# Machine-learning estimates for known or invented materials (not simulated directly)

ML-r2SCAN+rVV10 gives non-crystalline Sn23.3Te10O66.7 (remark: a learned potential made the glass) an E-modulus of 93 GPa.
ML-r2SCAN+U gives RbVBP2O8(OH) (space group P21/c) a bulk modulus B of 51.9 GPa.
ML-r2SCAN+rVV10 predicts that the (01-18) surface plane of rhombohedral Hf4CN3 (space group R-3m) has a work function of 2.39 eV.
ML-r2SCAN gives orthorhombic Lu2HfSe4 (space group Cmmm) an intrinsic resistivity at 300 K of 49 μΩ·cm.
ML-r2SCAN predicts that InAlP2 (110) with a Ru2Si overlayer has an interface energy of 0.71 J m⁻².
ML-DD-r2SCANH predicts that cubic Co3Sb5S4O8 (space group I-43m) has a predicted band gap Eg of 2.42 eV.
ML-r2SCAN with HSE06 band edges predicts that a H interstitial in orthorhombic CsCaNdTe3 (space group Pmmn) (remark: further charges may be stable; 4f levels left out) has a (0/+) CTL above the VBM of 1.00 eV.
ML-r2SCAN+rVV10 with HSE06 band edges gives the SrMg2As2 (0001) [P-3m1]/titanium dioxide (110) [P4_2/mnm] heterojunction, lattice match 2 a valence-band edge of the film above that of the substrate of 2.89 eV.
ML-r2SCAN+rVV10 predicts that non-crystalline GaGeSe (atomic ratio Ga:Ge:Se = 18:23:59) (remark: a learned potential made the glass) has an E-modulus of 28.0 GPa.
ML-r2SCAN gives Cu2NiGeO4 (space group C2/m) (temperature: 300) a lattice contribution to the thermal conductivity at 300 K (directional average, single isotope per element, r2SCAN + BTE) of 30.6 W/(m·K).
ML-r2SCAN with HSE06 band edges gives Fe on Cd's site in Cd2Zn2Te3Se (space group C2) (remark: further charges may be stable) a (-/0) CTL above the VBM of 1.75 eV.
ML-r2SCAN predicts that dilute-limit Mg incorporation in hexagonal titanium (Ti) (space group P6_3/mmc) has a heat of solution ΔH_sol from the pure element of 0.65 eV.
ML-r2SCAN+rVV10 with HSE06 band edges predicts that the lead fluorobromide (001) [P4/nmm]/zinc oxide (10-10) [P6_3mc] heterojunction has a valence-band edge of the film above that of the substrate of -0.60 eV.
ML-r2SCAN gives iridium containing dissolved gallium at 450 kelvin a Gibbs free energy of grain boundary segregation of -0.45 eV.
ML-r2SCAN+rVV10 with HSE06 band edges predicts that ZrIr3 (110) [Pm-3m] on top of magnesium cyanamide (01-12) [R-3m], lattice match 2 (remark: this method failed a lab check) has a φBn of 2.36 eV.
ML-r2SCAN+rVV10 predicts that non-crystalline In26.6Zn11.2Ti3.7O58.5 (remark: a learned potential made the glass) has an energy of formation of -1.89 eV atom⁻¹.
ML-HSE06 predicts that tetragonal chromium trioxide (CrO3) (space group P4/mbm) has a predicted band gap Eg of 2.63 eV.
ML-r2SCAN predicts that zinc sulfide (110) with a thallium overlayer has an interface energy of 0.39 J m⁻².
ML-r2SCAN predicts that triclinic MgAl2Ti3O10 (space group P-1) has an ε_inf of 4.65.
ML-r2SCAN predicts that tetragonal Ti4Mn3Cu3Ni19Rh (space group I422) has a ΔHf of -0.25 eV atom⁻¹.
ML-r2SCAN predicts that monoclinic Li4BiCrO6 (space group P2/c) has a modulus of rigidity of 56 GPa.
ML-r2SCAN+rVV10 with HSE06 band edges gives the scandium trialuminide (111)–magnesium tungstate (010) interface a φBn of 0.46 eV.
ML-r2SCAN+rVV10 gives a BiTi8O7 (010) [Cmmm]/lanthanum yttrium oxide (100) [Pnma] stack (remark: this method failed a lab check) a work of separation of 1.46 J m⁻².
ML-r2SCAN gives orthorhombic V5Cd3 (space group Cmmm) a modulus of rigidity of 43.4 GPa.